Estimates for ideal, clean interfaces

According to ML-r2SCAN+rVV10, the orthorhombic CaPtO3(110)/tetragonal ThOSe(001) interface has an interfacial work of separation of 1.4 J/m².
According to ML-r2SCAN+rVV10, Fm-3m NaBr(100) on Fm-3m LaN(100) has an interfacial work of separation of 0.4 J/m².